Values estimated by a neural network for possibly hypothetical materials (not calculations):

| Compound | Symmetry | Functional | Room-temperature resistivity [micro-ohm cm] |
|---|---|---|---|
| Fr2ZrO | Cmmm | ML-DFT-PBEsol | 30.3 |
| TbIr3Pt2 | P6/mmm | ML-DFT-r2SCAN | 34.2 |
| molybdenum diboride | P6/mmm | ML-DFT-r2SCAN | 12.8 |
| FeCaPN | P4/nmm | ML-DFT-r2SCAN | 43.7 |
| FeB4Mo3 | I41/amd | ML-PBEsol+SOC | 32.3 |
| Th2KTe2Se | Imm2 | ML-DFT-r2SCAN | 70 |
| MnSc3B7 | Cmcm | ML-DFT-r2SCAN | 47 |
| Ca4CrGe2Rh3 | Amm2 | ML-DFT-PBEsol | 76 |
| CrMn2Sc2Zr4Si3 | Amm2 | ML-DFT-r2SCAN | 131 |
| Nb3GePt2Au3 | P3 | ML-PBEsol+SOC | 115 |
| Ta6O | I41/amd | ML-DFT-r2SCAN | 48 |
| ErMnSi2Ni | Imm2 | ML-DFT-PBEsol | 45.4 |
| Y6Bi5Te7 | Pmm2 | ML-PBEsol+SOC | 26.4 |
| Mo3Mg | Fm-3m | ML-DFT-PBEsol | 18.6 |
| Pt5Ba8Ge12 | P4/mmm | ML-DFT-PBEsol | 109 |
| PtBaSi3 | I4mm | ML-PBEsol+SOC | 25.1 |